Crystal	Space group	System	Theory	Result
CsCdInBr6	P312	at 300 K	ML-r2SCAN+rVV10	isotopically pure lattice thermal conductivity 0.48 W/(m K)
Na2UTeO7	Ama2	-	ML-r2SCAN meta-GGA	average lattice thermal conductivity κL at room temperature without isotope scattering (Boltzmann transport equation, r2SCAN) 1.40 W/(m K)